Crystal; Theory; Remark; ΔEc (second layer relative to the first layer) [eV]
interface of SrSn₀.₂₅Ti₀.₇₅O₃ with sodium niobate on KTa₀.₅Sb₀.₅O₃(001); an ML model of a dielectric-dependent hybrid with spin–orbit coupling; this method failed a lab check; -0.5
interface of β-Al₀.₇₅In₀.₅Ga₀.₇₅O₃ with β-Al₀.₅Ga₁.₅O₃ on β-AlIn₀.₂₅Ga₀.₇₅O₃(001); an ML model of a dielectric-dependent hybrid with spin–orbit coupling; this method failed a lab check; 0.4
Ba0.5Pb0.5TiO3/Ba0.5Sr0.5Zr0.5Sn0.5O3 on KNbO3(001); an ML model of a dielectric-dependent hybrid with spin–orbit coupling; this method failed a lab check; 2.8
BaTiO3/Sr0.5Pb0.5HfO3 on Sr0.5Pb0.5Hf0.75Ge0.25O3(001); an ML model of a dielectric-dependent hybrid with spin–orbit coupling; this method failed a lab check; 1.5
interface of lead hafnate with silver niobate on LaGaO₃(001); an ML model of a dielectric-dependent hybrid with spin–orbit coupling; this method failed a lab check; -1.1
interface of Sr₀.₅Pb₀.₅ZrO₃ with Sr₀.₅Ca₀.₅Zr₀.₅Hf₀.₅O₃ on YLuO₃(001); an ML model of a dielectric-dependent hybrid with spin–orbit coupling; this method failed a lab check; 0.7
KNbO3/SrZrO3 on GdScO3(001); an ML model of a dielectric-dependent hybrid with spin–orbit coupling; this method failed a lab check; 2.5
interface of β-Al₀.₂₅In₀.₂₅Ga₁.₅O₃ with β-Al₁.₂₅In₀.₅Ga₀.₂₅O₃ on β-AlGaO₃(010); an ML model of a dielectric-dependent hybrid with spin–orbit coupling; this method failed a lab check; 0.4
interface of NaTa₀.₅Sb₀.₅O₃ with calcium stannate on BaSnO₃(001); an ML model of a dielectric-dependent hybrid with spin–orbit coupling; this method failed a lab check; -0.4
interface of barium stannate with KTa₀.₅Nb₀.₅O₃ on BaSnO₃(001); an ML model of a dielectric-dependent hybrid with spin–orbit coupling; this method failed a lab check; 0.4
interface of lanthanum scandate with potassium tantalate on SrTiO₃(001); an ML model of a dielectric-dependent hybrid with spin–orbit coupling; this method failed a lab check; -2.7
interface of β-Al₁.₂₅Ga₀.₇₅O₃ with β-Al₀.₅In₀.₅GaO₃ on β-Ga₂O₃(010); an ML model of a dielectric-dependent hybrid with spin–orbit coupling; this method failed a lab check; -1.4